| compound | symmetry | system | functional | remark | transition level above valence band (0/-1) [eV] |
|---|---|---|---|---|---|
| LaV2O6(ClO3) | Pbcm, #57 | antisite vanadium on the La sublattice | ML-HSE06 | further charges may be stable | 2.46 |
| Sr7Hf(FeO3)6 | R-3, #148 | O-site N | ML-r2SCAN with HSE06 band edges | further charges may be stable | 1.52 |
| Ba4InGaBiSbS10 | R-3, #148 | antisite Sb on the Ga sublattice | ML-HSE06 | further charges may be stable | 1.43 |
| Cs2Zn2Mo4O15 | P-1, #2 | O interstitial | ML-HSE06 | further charges may be stable | 2.93 |
| ordered CdTe0.5Se0.5 | I-42d, #122 | Cd-site Li | ML-r2SCAN+rVV10 with HSE06 band edges | further charges may be stable | 0.06 |
| Ba(IO3)2 | Pbcn, #60 | H interstitial defect | ML-DD-RSH-CAM | further charges may be stable | 3.98 |
| Zn3In2Se6 | R3, #146 | Se-site N | ML-r2SCAN+rVV10 with HSE06 band edges | further charges may be stable | 0.35 |
| Cs2ZrF6 | P-3m1, #164 | antisite Zr on the F sublattice | ML-HSE06 | further charges may be stable | 7.38 |
| MgCdTe2 | R3m | Cd vacancy | ML-HSE06 | further charges may be stable | 0.71 |
| BiSiTe3 | R-3, #148 | Te-site Ca | ML-r2SCAN+rVV10 with HSE06 band edges | further charges may be stable | 0.54 |
| ordered SnTe0.5Se0.5 | Pm, #6 | Sn-site Al | ML-r2SCAN+rVV10 with HSE06 band edges | further charges may be stable | 0.06 |
| ZnTiSb(PO4)3 | R3c | O vacancy | ML-HSE06 | further charges may be stable | 3.19 |
| Cu4TiTe4 | P-43m, #215 | antisite Te on the Cu sublattice | ML-r2SCAN with HSE06 band edges | further charges may be stable | 0.88 |
| RbAgSe4 | P212121, #19 | Se-site P | ML-HSE06 | further charges may be stable | 1.09 |
| CaRa2F6 | I4/mmm, #139 | missing F atom | ML-r2SCAN with HSE06 band edges | further charges may be stable | 8.13 |
| calcium-ferrite-type CaCo2O4 | - | Co-site Ni | ML-r2SCAN with HSE06 band edges | further charges may be stable | 1.77 |